Formula & Functional & Remark & Result \\
\hline
CdTe/CdₓMg₁₋ₓTe (x = 0.5) heterojunction (substrate: ZnTe(001)) & ML-HSE06+SOC & this method failed a lab check & conduction band offset Ec(Cd₀.₅Mg₀.₅Te) − Ec(CdTe) 0.46 eV \\
ZnO/GaP heterojunction (substrate: GaN(0001)) & ML-HSE06+SOC & this method failed a lab check & conduction band offset Ec(GaP) − Ec(ZnO) 0.38 eV \\
Zn0.625Cd0.375Te/AlAs0.125Sb0.875 on ZnTe(001) & ML-HSE06+SOC & this method failed a lab check & conduction band offset Ec(AlAs₀.₁₂₅Sb₀.₈₇₅) − Ec(Zn₀.₆₂₅Cd₀.₃₇₅Te) 0.14 eV \\
In0.5625Al0.25Ga0.1875As/In0.625Ga0.375P on InP(001) & ML-HSE06+SOC & this method failed a lab check & conduction band offset Ec(In₀.₆₂₅Ga₀.₃₇₅P) − Ec(In₀.₅₆₂₅Al₀.₂₅Ga₀.₁₈₇₅As) 0.19 eV \\
In₀.₇₅Al₀.₂₅As₀.₁₈₇₅P₀.₈₁₂₅/In₀.₃₇₅Al₀.₆₂₅As₀.₅P₀.₅ heterojunction (substrate: In₀.₃₇₅Ga₀.₆₂₅As(001)) & ML-HSE06+SOC & this method failed a lab check & conduction band offset Ec(In₀.₃₇₅Al₀.₆₂₅As₀.₅P₀.₅) − Ec(In₀.₇₅Al₀.₂₅As₀.₁₈₇₅P₀.₈₁₂₅) 0.14 eV \\
In₀.₆₈₇₅Al₀.₀₆₂₅Ga₀.₂₅As/Hg₀.₆₂₅Zn₀.₀₆₂₅Cd₀.₃₁₂₅Se heterojunction (substrate: InP(110)) & ML-HSE06+SOC & this method failed a lab check & conduction band offset Ec(Hg₀.₆₂₅Zn₀.₀₆₂₅Cd₀.₃₁₂₅Se) − Ec(In₀.₆₈₇₅Al₀.₀₆₂₅Ga₀.₂₅As) -0.53 eV \\
In₀.₆₂₅Ga₀.₃₇₅As₀.₈₁₂₅P₀.₁₈₇₅/Al₀.₆₈₇₅Ga₀.₃₁₂₅As₀.₂₅Sb₀.₇₅ heterojunction (substrate: In₀.₅Ga₀.₅As(001)) & ML-HSE06+SOC & this method failed a lab check & conduction band offset Ec(Al₀.₆₈₇₅Ga₀.₃₁₂₅As₀.₂₅Sb₀.₇₅) − Ec(In₀.₆₂₅Ga₀.₃₇₅As₀.₈₁₂₅P₀.₁₈₇₅) 0.92 eV \\
GaN/In₀.₁₈₇₅Al₀.₅Ga₀.₃₁₂₅N heterojunction (substrate: Al₀.₀₆₂₅Ga₀.₉₃₇₅N(0001)) & ML-HSE06+SOC & this method failed a lab check & conduction band offset Ec(In₀.₁₈₇₅Al₀.₅Ga₀.₃₁₂₅N) − Ec(GaN) 0.00 eV \\
Si₁₋ₓSnₓ (x = 0.0625)/Ge heterojunction (substrate: Si₀.₇₅Ge₀.₂₅(001)) & ML-HSE06+SOC & this method failed a lab check & conduction band offset Ec(Ge) − Ec(Si₀.₉₃₇₅Sn₀.₀₆₂₅) 0.44 eV \\
In₀.₃₁₂₅Al₀.₅₆₂₅Ga₀.₁₂₅N/InₓAl₁₋ₓN (x = 0.1875) heterojunction (substrate: ZnO(0001)) & ML-HSE06+SOC & this method failed a lab check & conduction band offset Ec(In₀.₁₈₇₅Al₀.₈₁₂₅N) − Ec(In₀.₃₁₂₅Al₀.₅₆₂₅Ga₀.₁₂₅N) 0.62 eV \\
InAs₁₋ₓSbₓ (x = 0.6875)/InAs₁₋ₓSbₓ (x = 0.1875) heterojunction (substrate: InP(110)) & ML-HSE06+SOC & this method failed a lab check & conduction band offset Ec(InAs₀.₈₁₂₅Sb₀.₁₈₇₅) − Ec(InAs₀.₃₁₂₅Sb₀.₆₈₇₅) -0.21 eV \\
InₓAl₁₋ₓP (x = 0.125)/Si₀.₁₈₇₅Ge₀.₆₈₇₅Sn₀.₁₂₅ heterojunction (substrate: GaAs(110)) & ML-HSE06+SOC & this method failed a lab check & conduction band offset Ec(Si₀.₁₈₇₅Ge₀.₆₈₇₅Sn₀.₁₂₅) − Ec(In₀.₁₂₅Al₀.₈₇₅P) 0.02 eV \\
InₓGa₁₋ₓAs (x = 0.9375)/In₀.₈₁₂₅Al₀.₁₈₇₅As₀.₇₅Sb₀.₂₅ heterojunction (substrate: GaAs(001)) & ML-HSE06+SOC & this method failed a lab check & conduction band offset Ec(In₀.₈₁₂₅Al₀.₁₈₇₅As₀.₇₅Sb₀.₂₅) − Ec(In₀.₉₃₇₅Ga₀.₀₆₂₅As) 0.33 eV \\
In0.5Al0.375Ga0.125As/Zn0.625Mg0.375Se on InP(001) & ML-HSE06+SOC & this method failed a lab check & conduction band offset Ec(Zn₀.₆₂₅Mg₀.₃₇₅Se) − Ec(In₀.₅Al₀.₃₇₅Ga₀.₁₂₅As) 0.33 eV \\
AlAs/ZnTe heterojunction (substrate: MgS₀.₃₁₂₅Te₀.₆₈₇₅(001)) & ML-HSE06+SOC & this method failed a lab check & conduction band offset Ec(ZnTe) − Ec(AlAs) 0.72 eV \\
InAs/AlₓGa₁₋ₓSb (x = 0.375) heterojunction (substrate: GaAs(001)) & ML-HSE06+SOC & this method failed a lab check & conduction band offset Ec(Al₀.₃₇₅Ga₀.₆₂₅Sb) − Ec(InAs) 0.70 eV \\